Estimates, from a fitted model

# ML-estimated bandgap [eV]
Si0.3Ge0.7O2 = 5.9
sodium strontium oxide (NaSr3O4) = 4.9
CaCu2S2Se2Sn = 1.7
RbAlS2 = 4.6
I4/m Ba0.3Sr1.7ZnWO6 = 3.6
Nb2VCuBi5O13 = 1.7
MgTi1.95Te0.05P2O10 = 3.3
P2/c GaAgP2S6 = 2.5
Rb2AgBiBr5.2I0.8 = 2.2
aluminum gallium arsenide (Al0.88Ga0.12As) = 2.2
EuMn0.24Zn1.76P2 = 1.0
Pmn21 SrIn4O7 = 3.4
AlGeTeAs = 1.1
cesium rubidium hafnium iodide (Cs1.5Rb0.5HfI6) = 2.6
KYTe4O10 = 3.7
Sr2FeI2O2 = 2.5
AsClF3K0.9Rb0.1 = 5.1
samarium yttrium oxide (Sm1.8Y0.2O3) = 5.0
Cs2VAgSe4 = 1.4
zinc indium gallium sulfide (ZnInGaS4) = 3.2
Na2TeWO6 = 3.9
rubidium thallium europium bromide (Rb0.15Tl0.85EuBr3) (Pnma) = 2.5
Sr2LuNbS6 = 1.5
CoGe2(SN)2 = 2.1
copper gallium chromium oxide (CuGa0.7Cr0.3O2) = 2.7
CsIn0.9Ga0.1Se2 = 2.6
Sr0.2Ba1.524H2.447Br = 3.2
cerium erbium iron oxide (Ce0.06ErFe0.94O3) = 2.1
P4Ag15Br3O16 = 2.5
CeAlSe3 = 2.0
Pmmn K0.95Cu0.05NaSe = 2.5
Ca2Bi2S3O2 = 1.7